ML-r2SCAN predicts that Ba3Ta6Hf4O26 (No. 189) has a static dielectric constant ε0 of 38.0.